{"compound": "Sr2TaF8", "space_group": "#44", "method": "ML-r²SCAN shifted to the HSE06 gap", "photon energy at which the direct absorption coefficient reaches 1 μm⁻¹ [eV]": 3.70}
{"compound": "Ta2Nb3Ga", "space_group": "Cmmm", "method": "ML-r²SCAN", "small-sphere absorption in water over the 700–1350 nm range [μm²/μm³]": 3.68}
{"compound": "K2TiCr2S6", "space_group": "#12", "method": "ML-r²SCAN shifted to the HSE06 gap", "photon energy at which the direct absorption coefficient reaches 10 μm⁻¹ [eV]": 2.16}
{"compound": "Tl2OsBr6", "space_group": "#139", "method": "ML-r²SCAN+rVV10 shifted to the HSE06 gap", "RI at 589 nm (polarization ⊥ c)": 2.51}
{"compound": "LaZnAsO", "space_group": "#129", "system": "Cl(O)", "method": "ML-r²SCAN with HSE06 band edges", "remark": "further charges may be stable", "(+1/0) level's depth below the conduction band minimum [eV]": 0.00}
{"compound": "Sc15Si12Sn9Bi4", "space_group": "Cm", "method": "ML-r²SCAN+rVV10", "magnetization M [μB/atom]": 0.000}
{"compound": "Hf2Sc2N3", "space_group": "C2/m", "method": "ML-r²SCAN", "interband contribution to ε_2 at 1.5 eV": 17.8}
{"compound": "Y6SnTe5", "space_group": "#12", "method": "ML-r²SCAN", "imaginary permittivity ε″ at 633 nm": 5.2}